crystal	space group	theory	estimated energy band gap [eV]
NbSc3Y3	I-43m, cubic	ML-r²SCAN	0.0
Hf2CrIr	Fm-3m	ML-r²SCAN	0.0